Formula	Symmetry	System	Functional	Remark	ε(0/−1) − Ev [eV]
ordered ZnSn₀.₅Si₀.₅N₂	#31	Sr_N center	ML-HSE06 hybrid DFT	further charges may be stable	2.39
Hg₂SeS₄	#5	Mn_Hg center	ML-HSE06 hybrid DFT	further charges may be stable	1.79